A fitted model's guesses for real and hypothetical materials

Calculations on the (100) facet of Mg3Pt5B2 (space group P4/mbm) with ML-RPBE yield a C adsorption energy (RPBE) of 3.00 eV. With ML-RPBE, we obtain for the (131) facet of PdIn6Sn2 (space group Amm2) a RPBE Ead(OH) of 0.04 eV. With ML-DFT (r2SCAN), we obtain for the (11-20) facet of TiRu2 (space group P63/mmc) an adsorption energy E_ads of H at the r2SCAN level of -0.93 eV. Calculations on the (113) facet of HfCrSi (space group P4/nmm) with ML-RPBE yield a H adsorption energy (RPBE) of -0.95 eV. With ML-RPBE, we obtain for the (0001) facet of WZr3N2 (space group P-3m1) an O adsorption energy (RPBE) of -2.82 eV. Calculations on the (010) facet of Ir3Mg (space group Imm2) with ML-RPBE yield a RPBE Ead(CO) of -2.04 eV. Calculations on the (111) surface of WSn (space group P4/nmm) with ML-RPBE yield an O adsorption energy (RPBE) of -0.67 eV. With ML-RPBE, we obtain for the (11-20) surface of Ca2Mn7NiTe9 (space group R3m) a Cl adsorption energy (RPBE) of -1.24 eV. Calculations on the (10-1) facet of Sr3Hf15Se19 (space group P21/m) with ML-DFT (r2SCAN) yield an adsorption energy E_ads of H at the r2SCAN level of -0.76 eV. Calculations on the (110) facet of Rb4Fe16GeTe19 (space group C2) with ML-RPBE yield a H adsorption energy (RPBE) of 0.08 eV. Calculations on the (111) facet of AcPd3 (space group Pm-3m) with ML-RPBE yield a H adsorption energy (RPBE) of -0.48 eV. Calculations on the (001) facet of scandium pyrosilicate (space group P41212) with ML-RPBE yield a RPBE Ead(OH) of 1.60 eV. With ML-RPBE, we obtain for the (001) facet of V4ReSi3 (space group I4/mcm) a H adsorption energy (RPBE) of -0.69 eV. Calculations on the (0001) facet of W6B2C (space group P312) with ML-RPBE yield a H adsorption energy (RPBE) of -0.71 eV. Calculations on the (110) surface of HfIr6Sn (space group P4/mmm) with ML-DFT (r2SCAN) yield an adsorption energy E_ads of O at the r2SCAN level of -0.41 eV. With an ML model of the study of adsorption in HSE06 (starting from r2SCAN's structures), we obtain for the (001) surface of BaRhGe3 (space group I4mm) a NH3 adsorption energy (HSE06) of -0.68 eV.